# Estimates from a network trained on simulations for known or invented materials

ML-r²SCAN+rVV10 predicts that melt-quenched amorphous Ge–Si–Se (31 at.% Ge, 10 at.% Si and 59 at.% Se) (remark: a learned potential made the glass) has a Young modulus of 20.9 GPa.

ML-r²SCAN+rVV10 predicts that melt-quenched amorphous Ge–Sb–Te–Se (67 at.% Ge, 4 at.% Sb, 17 at.% Te and 12 at.% Se) (remark: a learned potential made the glass) has a Young modulus of 47.4 GPa.

ML-r²SCAN+rVV10 gives melt-quenched amorphous Zr0.66Al0.25P0.09Ox (remark: a learned potential made the glass) a Young modulus of 130 GPa.

ML-r²SCAN+rVV10 predicts that a-W–Si (65 at.% W and 35 at.% Si, mass density 2.605 g cm⁻³) (remark: a learned potential made the glass) has a Young modulus of 270 GPa.